1. BeSiN₂(010)/hexagonal MoS₂(0001): ML-r2SCAN+rVV10 with HSE06 band edges ΔEv (BeSiN₂ relative to MoS₂) -1.76 eV